| Crystal | Symmetry | System | Functional | Result |
|---|---|---|---|---|
| Rb2GeF4 | Cmcm | - | ML-r²SCAN shifted to the HSE06 gap | predicted absorption onset relative to the band gap 0.032 eV |
| CrFeSn<sub>6</sub>Rh<sub>8</sub> | Immm | - | ML-r²SCAN | largest spin magnetic moment in an atom-centered sphere 3.53 μB |
| Cu<sub>2</sub>Sc<sub>2</sub>Se<sub>3</sub>S | C2 | - | ML-r²SCAN+rVV10 | density-of-states mass m<sub>d</sub>* for holes 1.04 m₀ |
| SnP | C2/m | at 300 K | ML-r²SCAN+rVV10 | κ<sub>ph</sub> with boundary scattering for 100 nm grains 6.3 W m⁻¹ K⁻¹ |
| LiV(BiO<sub>4</sub>)(OH) | P-1 | - | ML-r²SCAN+U+rVV10 | maximum magnetic moment on an individual atom 0.76 μB |
| SrInSiN<sub>3</sub> | P2<sub>1</sub> | - | ML-r²SCAN+rVV10 | tensile modulus 181 GPa |
| Cs<sub>2</sub>HgO<sub>2</sub> (001) [I4/mmm]/MoO<sub>2</sub> (101) [P4<sub>2</sub>/mnm] interface | - | - | ML-r²SCAN+rVV10 | shortest film–substrate distance 2.08 Å |
| film of Ru (0001) on ZrO2-terminated BaZrO<sub>3</sub> (001) | - | - | ML-r²SCAN+rVV10 | separation between the metal and substrate slabs 2.21 Å |